These calculated values have been blurred a little, so none is exact

| compound | case | theory | remark | binding energy ((Ge_Y–Hf_Y)^{-2} from Ge_Y^{-2} + Hf_Y^{0}, > 0 is attractive) [eV] |
|---|---|---|---|---|
| bixbyite Y2O3 | complex formed by a germanium substitutional on yttrium and a hafnium substitutional on yttrium (GeY–HfY) | approximate HSE | some electrons of Ge_Y(-2) may be the host's own | 0.99 |